Properties predicted by machine learning for materials that may not exist.

tetragonal In(110) grown on tetragonal NbO2(100) by ML-r2SCAN+rVV10 (remark: this method failed a lab check) => ideal work of separation 0.68 J m-2
ZnS0.4375Se0.375Te0.1875/MgS heterojunction on a (001) GaAs substrate by ML-HSE06 + SOC (remark: this method failed a lab check) => valence-band offset (first layer minus the second layer) 1.87 eV
PtTe contact to MoTe2 monolayer by ML-r2SCAN+rVV10 => unrelaxed interfacial cleavage energy 0.35 J m-2
tetragonal O6Sb2Zn (P4_2/mnm), Se(Sb) by ML-DD-RSH-CAM (remark: further charges may be stable) => E(+/0) - E_VBM 3.14 eV
amorphous tin-germanium-arsenic-selenium (58 at.% Sn, 16 at.% Ge, 7 at.% As and 19 at.% Se) by ML-r2SCAN with HSE06's shift (remark: a learned potential made the glass; this method failed a lab check) => estimated Tauc bandgap Eg 0.27 eV
amorphous silicon-phosphorus (26 at.% Si and 74 at.% P, ρ = 2.507 g/cm³) by ML-r2SCAN+rVV10 (remark: a learned potential made the glass) => ΔEf 0.14 eV atom⁻¹
trigonal AgH6IrLi2 (P-3m1) by ML-r2SCAN meta-GGA => compression modulus 38.7 GPa
hexagonal AlSZr2 (P6_3/mmc), (10-10) facet by ML-r2SCAN meta-GGA => vacuum work function 3.73 eV
monoclinic Cr3Se5Tl (C2/m), (001) facet, from the bulk band edges by ML-HSE06 hybrid DFT => VBM depth below vacuum 4.60 eV
Ir(001) on a MgF2(101) substrate by ML-r2SCAN+rVV10 with HSE06 band edges => Schottky barrier Φn 4.01 eV
tetragonal Nb3Ti2V4 (I-42m), (101) facet by ML-r2SCAN+rVV10 => vacuum work function 3.85 eV
tetragonal Ga3PdSr (I4mm), (100) facet by ML-r2SCAN meta-GGA => specific surface energy 0.92 J m-2
amorphous Ge33Sb19Se31Te17 by ML-r2SCAN+rVV10 (remark: a learned potential made the glass) => dens. 5.25 g/cc
tetragonal GeMn2Mo (I4/mmm) by ML-r2SCAN+rVV10 => modulus of rigidity (G) 70 GPa
GaSb/AlSb0.25As0.75 heterojunction on a (001) In0.25Ga0.75As substrate by ML-HSE06 + SOC (remark: this method failed a lab check) => conduction-band offset (second layer minus the first layer) -0.16 eV
Cu3Au(111) on a ZrSiO4(100) substrate by ML-r2SCAN+rVV10 with HSE06 band edges => Schottky barrier Φn 2.11 eV
Tl2ZnGeO4 (Pc) by ML-HSE06 hybrid DFT => ΔEf -1.25 eV atom⁻¹
triclinic B6Ba2K4Mo4O27Sr2 (P-1) by ML-HSE06 hybrid DFT => estimated electronic band gap 5.06 eV
tetragonal B8Ir8Na5 (I4/mmm) by ML-r2SCAN meta-GGA => Drude plasma frequency 2.74 eV
Hf5Ga3/GaSb(110) contact by ML-r2SCAN with HSE06 band edges (remark: this method failed a lab check) => Schottky barrier Φn 0.27 eV
monoclinic Ca2GeO4 (P2_1/c), (101) facet by ML-r2SCAN meta-GGA => VBM depth below vacuum 5.94 eV
Nb solute in Ti at 550 K by ML-r2SCAN meta-GGA => grain boundary segregation free energy -0.26 eV
X1-O5SiSm2, (100) facet by ML-r2SCAN meta-GGA (remark: 4f levels left out) => VBM depth below vacuum 5.83 eV
Ti(0001) contact to InSe monolayer by ML-r2SCAN+rVV10 with HSE06 band edges (remark: this method failed a lab check) => Schottky barrier Φn 0.99 eV